# A fitted model's guesses for known or invented materials (not simulated directly)

compound & space group & functional & reflectance below the gap \\
\hline
RaSbPO$_{6}$ & P2$_{1}$ & ML-HSE06 & 0.069 \\
Sr3HgO4 & Cmmm & ML-HSE06 & 0.114 \\
Si3Te13PRh & P-31m & ML-r2SCAN & 0.359 \\
LaV$_{2}$(P$_{2}$O$_{7}$)$_{2}$ & P$\bar{1}$ & ML-HSE06 & 0.078 \\
Sb32O47Te & P1 & ML-r2SCAN and PBEsol & 0.155 \\
Na2LaInSb8 & F222 & ML-HSE06 & 0.354 \\
Li$_{2}$GaAlSe$_{4}$ & I$\bar{4}$ & ML-HSE06 & 0.141 \\
SrMg$_{2}$Al$_{2}$N$_{4}$ & Cm & ML-r2SCAN & 0.142 \\
SrTi$_{4}$(VO$_{4}$)$_{6}$ & Cmcm & ML-r2SCAN & 0.134 \\
Pb$_{3}$Ga$_{3}$Ge$_{2}$AsO$_{14}$ & P321 & ML-HSE06 & 0.103 \\
Cs$_{2}$HfBr$_{6}$ & Fm$\bar{3}$m & ML-r2SCAN and r2SCAN+rVV10 & 0.084 \\
BaMg(BO3)F & Cm & ML-r2SCAN & 0.0597 \\
Ba$_{2}$Ge & P6$_{4}$ & ML-r2SCAN & 0.372 \\
BaHoCo$_{4}$O$_{7}$ & Cmc2$_{1}$ & ML-r2SCAN+U & 0.148 \\
MgCr$_{2}$Se$_{4}$ & Fd$\bar{3}$m & ML-r2SCAN & 0.242 \\
Ba$_{2}$CoN$_{2}$ & P$\bar{1}$ & ML-HSE06 & 0.204 \\
Rb$_{7}$MgV$_{7}$Se$_{50}$N$_{14}$ & C2 & ML-r2SCAN and HSE06 & 0.159 \\
BaICl & P4/nmm & ML-r2SCAN and r2SCAN+rVV10 & 0.095 \\
MgGa$_{2}$TeO$_{6}$ & C2/c & ML-HSE06 & 0.103 \\
Li$_{6}$TaNbSe$_{8}$ & I4/mmm & ML-HSE06 & 0.216 \\
SbBSe$_{3}$ & Pnma & ML-r2SCAN and r2SCAN+rVV10 & 0.256 \\
FeGaO$_{4}$ & P2$_{1}$/c & ML-HSE06 & 0.235 \\
KAuS & Cmcm & ML-HSE06 & 0.121 \\
GeRh$_{2}$O$_{4}$ & Fd$\bar{3}$m & ML-r2SCAN & 0.248 \\